compound & symmetry & theory & vibrational free energy at 50 K [meV per atom] \\
\hline
Cu$_{3}$NaS$_{2}$ (copper sodium sulfide) & No. 1 & ML-r2SCAN & 30 \\